Mn$_2$ZrBi$_2$O$_9$ in Cm by ML-r2SCAN+U+rVV10 → predicted band-gap energy 1.64 eV